compound & symmetry & method & modulus of rigidity [GPa] \\
\hline
ScPd5S & P4/mmm & ML-DFT-r2SCAN & 46.0 \\